{"formula": "AgCuPdSc3Zn3", "sg": "P-6, #174", "xc": "ML-DFT-r2SCAN", "ρ × λ (best axis) [×10⁻¹⁶ Ω m²]": 8.2}
{"formula": "BiHfPZr", "sg": "P-3m1, #164", "xc": "ML-DFT-r2SCAN", "ρ × λ (best axis) [×10⁻¹⁶ Ω m²]": 36.9}
{"formula": "Ag5Na6NbPt2Zn2", "sg": "P2/m, #10", "xc": "ML-DFT-r2SCAN", "ρ × λ (best axis) [×10⁻¹⁶ Ω m²]": 18.0}
{"formula": "Fe3NiPt4Rh2Ti12", "sg": "R-3m, #166", "xc": "ML-DFT-r2SCAN", "ρ × λ (best axis) [×10⁻¹⁶ Ω m²]": 15.3}
{"formula": "AgAuSc", "sg": "I4mm, #107", "xc": "ML-DFT-r2SCAN", "ρ × λ (best axis) [×10⁻¹⁶ Ω m²]": 15.7}
{"formula": "BaGe2Pt2", "sg": "P212121, #19", "xc": "ML-DFT-r2SCAN", "ρ × λ (best axis) [×10⁻¹⁶ Ω m²]": 35.8}
{"formula": "BiPd2Te2", "sg": "P-3m1, #164", "xc": "ML-r2SCAN+rVV10", "ρ × λ (best axis) [×10⁻¹⁶ Ω m²]": 13.6}
{"formula": "Ac5SnTe4", "sg": "I4, #79", "xc": "ML-r2SCAN+rVV10", "ρ × λ (best axis) [×10⁻¹⁶ Ω m²]": 22.4}
{"formula": "BaGeRu", "sg": "Cmcm, #63", "xc": "ML-r2SCAN+rVV10", "ρ × λ (best axis) [×10⁻¹⁶ Ω m²]": 29.4}
{"formula": "Sr2Pd6AlGe", "sg": "C2/m", "xc": "ML-DFT-r2SCAN", "ρ × λ (best axis) [×10⁻¹⁶ Ω m²]": 20.4}
{"formula": "Be4CaGe4Y3", "sg": "P4mm, #99", "xc": "ML-DFT-r2SCAN", "ρ × λ (best axis) [×10⁻¹⁶ Ω m²]": 21.7}
{"formula": "C5La4Sr", "sg": "Immm, #71", "xc": "ML-DFT-r2SCAN", "ρ × λ (best axis) [×10⁻¹⁶ Ω m²]": 20.3}
{"formula": "GaW6Se6", "sg": "C2/m", "xc": "ML-r2SCAN+rVV10", "ρ × λ (best axis) [×10⁻¹⁶ Ω m²]": 33.8}
{"formula": "Fe2GeSr3", "sg": "P4/mmm, #123", "xc": "ML-DFT-r2SCAN", "ρ × λ (best axis) [×10⁻¹⁶ Ω m²]": 28.1}
{"formula": "Ag3Sn2Ti", "sg": "P6/mmm, #191", "xc": "ML-DFT-r2SCAN", "ρ × λ (best axis) [×10⁻¹⁶ Ω m²]": 17.0}
{"formula": "MgVB3", "sg": "Cmcm", "xc": "ML-DFT-r2SCAN", "ρ × λ (best axis) [×10⁻¹⁶ Ω m²]": 15.1}
{"formula": "Gd5Ni2Al5", "sg": "C2/m", "xc": "ML-DFT-r2SCAN", "ρ × λ (best axis) [×10⁻¹⁶ Ω m²]": 17.7}
{"formula": "NbVW2Zr", "sg": "P21/m, #11", "xc": "ML-DFT-r2SCAN", "ρ × λ (best axis) [×10⁻¹⁶ Ω m²]": 9.3}
{"formula": "Ga5La2Zn3", "sg": "P-4m2, #115", "xc": "ML-DFT-r2SCAN", "ρ × λ (best axis) [×10⁻¹⁶ Ω m²]": 20.1}
{"formula": "CrNaS3Zr", "sg": "Cmcm, #63", "xc": "ML-DFT-r2SCAN", "ρ × λ (best axis) [×10⁻¹⁶ Ω m²]": 26.5}
{"formula": "Ru3SbSc2", "sg": "P63/mmc, #194", "xc": "ML-DFT-r2SCAN", "ρ × λ (best axis) [×10⁻¹⁶ Ω m²]": 13.1}
{"formula": "AlCa8Sn2", "sg": "C2/m, #12", "xc": "ML-DFT-r2SCAN", "ρ × λ (best axis) [×10⁻¹⁶ Ω m²]": 37.0}
{"formula": "Au9Ba2Cu3GaPd24", "sg": "P6/mmm, #191", "xc": "ML-DFT-r2SCAN", "ρ × λ (best axis) [×10⁻¹⁶ Ω m²]": 15.0}
{"formula": "Ag5In5Pt2", "sg": "C2/m, #12", "xc": "ML-DFT-r2SCAN", "ρ × λ (best axis) [×10⁻¹⁶ Ω m²]": 12.0}